- Y12Ga3Se2O4 (P1): ML-r²SCAN plasma frequency ω_p 1.5 eV
- Cd5Ga2Sb2S5 (Imm2), (010) surface: ML-r2SCAN+rVV10 IP 5.2 eV
- In0.3125Al0.3125Ga0.375N/Al0.875Ga0.125N heterojunction grown on GaN(0001): ML-HSE06 + SOC (remark: this method failed a lab check) conduction-band edge of the second layer above that of the first layer 1.6 eV
- Pa-3 PdAs2(100) on Amm2 CaZrO3(100): ML-r2SCAN+rVV10 with HSE06 band edges (remark: this method failed a lab check) n-type Schottky barrier 2.2 eV